| formula | symmetry | theory | estimated minimum direct energy gap [eV] |
|---|---|---|---|
| ZnCdGe2P4 | I-4 | ML-hybrid DFT (HSE06) | 1.86 |
| cadmium nickel oxide (Cd2Ni3O8) | R-3m | ML-r²SCAN+U | 1.24 |
| rubidium lead oxide (Rb3PbO3) | P21/c | ML-r²SCAN+U | 2.03 |
| scandium manganese molybdenum oxide (Sc7MnMo12O48) | P1 | ML-hybrid DFT (HSE06) | 3.01 |